Task: estimate the ML-DFT (r2SCAN) result for SrCa2TeO6 (R-3).
Answer: predicted E_g 4.18 eV

Task: estimate the ML-r2SCAN with HSE06 band edges result for antisite Te on the Ge sublattice (Te_Ge) in RaGeTeO6 (P312, trigonal) (under the most favorable growth conditions for the defect) (remark: further charges may be stable).
Answer: formation energy (E_F = E_g/2) 0.17 eV

Task: estimate the ML-r2SCAN+rVV10 result for the (011) surface of BaGa2Te2S2 (Cccm).
Answer: ionization potential (IP) 5.92 eV

Task: estimate the ML-DFT (r2SCAN) result for a dilute Ti solute in β-W.
Answer: solution enthalpy referenced to the pure solute element -0.39 eV

Task: estimate the ML-DFT (r2SCAN) result for Y2PtSi3 (Ibam, orthorhombic).
Answer: modulus of elasticity in shear 66 GPa

Q: What does ML-r2SCAN+U give for Ba4CaPu3O12 (C2/m)?
A: The effective hole mass is 9.5 m0.

Task: estimate the ML-r2SCAN+rVV10 with HSE06 band edges result for the TiSe2–ML ZrS3 interface (remark: this method failed a lab check).
Answer: n-SBH 0.77 eV

Task: estimate the ML-HSE06 on a learned potential's paths result for S vacancy diffusion in Ba3SrGeS5 (I4, tetragonal) (ion charge: -2, path: the easiest).
Answer: migration barrier 0.97 eV

Q: What does ML-DFT (r2SCAN) give for Ag2ZrF6 (P-3m1, trigonal)?
A: The B_0 is 56 GPa.

Task: estimate the ML-HSEsol result for LaSbO3 (R3c).
Answer: formation energy from the elements -2.48 eV/atom

Task: estimate the ML-DFT (r2SCAN) result for Zr3B4Ir (R-3m, rhombohedral).
Answer: predicted E_g 0.00 eV

Q: What does ML-r2SCAN with HSE06's shift give for Ge0.71Ba0.29O0.84N0.58 glass (remark: a learned potential made the glass; this method failed a lab check)?
A: The predicted E_Tauc is 3.40 eV.

Task: estimate the ML-hybrid DFT (HSE06) result for Fe on Ta's site in Ta3Ga2N7 (P-3) (remark: further charges may be stable).
Answer: ε(+/0) − E_v 0.11 eV

Q: What does ML-DFT (r2SCAN) give for BaSrBi2Se3O2 (C2/m, monoclinic) (remark: without LO-TO splitting)?
A: The highest optical phonon frequency at Γ is 609 cm⁻¹.

Task: estimate the ML-HSE06 with spin–orbit coupling result for the InP/In0.625Al0.375As0.625P0.375 heterojunction grown on GaAs0.375Sb0.625(110) (remark: this method failed a lab check).
Answer: ΔE_c (In0.625Al0.375As0.625P0.375 relative to InP) 0.17 eV

Q: What does ML-DFT (r2SCAN) give for CuAl2 on Ge(111)?
A: The energy per unit interface area is 0.79 J/m^2.

Q: What does ML-r2SCAN, quasi-harmonic to first order give for Er3AlC3 (Pmma)?
A: The r²SCAN orientation-averaged coefficient of linear thermal expansion at 300 K is 8.2 ppm/°C.

Task: estimate the ML-r2SCANh result for SrAu2O4 (I41/a, tetragonal).
Answer: static dielectric constant 8.7

Task: estimate the ML-r2SCAN+rVV10 result for Ta2O5-In2O3-GeO2 glass (molar ratio 50.4:26.5:23) (remark: a learned potential made the glass).
Answer: formation energy per atom (E_form) -2.58 eV/atom

Q: What does ML-DFT (r2SCAN) give for Pb3Mo/amorphous HfO2, with 4.5 O/nm² at the interface (remark: a learned potential made the glass; this method failed a lab check)?
A: The effective work function of the metal on the dielectric is 4.58 eV.

Q: What does ML-r2SCAN+rVV10 give for Si0.62Al0.25Y0.13O1.27N0.36 glass (remark: a learned potential made the glass)?
A: The ρ is 3.08 g/cm3.

Task: estimate the ML-DFT (r2SCAN) result for Cs3KCr2O8 (P-3m1, trigonal).
Answer: formation energy from the elements -2.14 eV/atom

Q: What does ML-DFT (r2SCAN) give for SrGa (Pnma, orthorhombic)?
A: The modulus of elasticity in shear is 20.0 GPa.

Q: What does ML-HSE06 with spin–orbit coupling give for the Si1−xGex (x = 0.28125)/Al0.8125Ga0.1875As0.875P0.125 heterojunction grown on GaAs0.6875Sb0.3125(001) (remark: this method failed a lab check)?
A: The ΔE_v (Si0.71875Ge0.28125 relative to Al0.8125Ga0.1875As0.875P0.125) is 0.56 eV.

Q: What does ML-DFT (r2SCAN) give for MgRuO4 (P21/c, monoclinic)?
A: The B_0 is 161 GPa.

Task: estimate the ML-r2SCAN+rVV10 result for amorphous Zr43Nb34Ta23 oxide (remark: a learned potential made the glass).
Answer: formation energy per atom (E_form) -3.21 eV/atom

Q: What does ML-DFT (r2SCAN) give for YVO2(SeO3)2 (Aem2, orthorhombic)?
A: The CBM effective mass is 3.0 m0.

Task: estimate the ML-r2SCAN+rVV10 result for KPbAs (P63mc, hexagonal).
Answer: CBM effective mass 0.251 m0

Task: estimate the ML-r2SCAN+rVV10 result for amorphous Ca81Hf13Sr6 oxide (remark: a learned potential made the glass).
Answer: formation energy per atom (E_form) -3.15 eV/atom

Task: estimate the ML-DFT (r2SCAN) result for LiNaTlGaF6 (I-4m2, tetragonal).
Answer: static dielectric constant 14.3

Task: estimate the ML-DFT (r2SCAN) result for Sr3Au/amorphous SiO2 (remark: a learned potential made the glass).
Answer: work per unit area to separate the interface without relaxation 2.56 J/m^2

Task: estimate the ML-DFT (r2SCAN) result for Al and Tl on each other's sites in TlAlO2 (Fd-3m) (charge: 0).
Answer: formation energy of a close antisite pair 4.72 eV